Task: estimate the ML-BEEF-vdW, on RPBE's structures result for a (201)-oriented surface of Th$_2$Au$_2$In in P4/mbm.
Answer: BEEF-vdW adsorption energy of CO -1.57 eV